Properties predicted by machine learning for real and hypothetical materials:

formula	symmetry	case	functional	remark	result
C10H24CuN4O14	P-1	(001) surface	ML-r2SCAN meta-GGA	-	VBM depth below vacuum 5.5 eV
YGe on 6H-SiC(000-1)	-	-	ML-r²SCAN with HSE06 band edges	this method failed a lab check	n-SBH 2.0 eV